1. amorphous Se-Te-Sb (33 at.% Te and 32 at.% Sb, balance Se): ML-r2SCAN+rVV10 (remark: a learned potential made the glass) formation energy -0.1 eV/atom
2. amorphous Ta-Se-Sb (15 at.% Se and 6 at.% Sb, balance Ta): ML-r2SCAN+rVV10 (remark: a learned potential made the glass) formation energy -0.1 eV/atom